Machine-learning estimates, not calculations

In(110) [I4/mmm]/ZnSiO₃(110) [C2/c] / ML-predicted r2SCAN+rVV10 (remark: this method failed a lab check: work of separation) / separation work 0.7 J/m2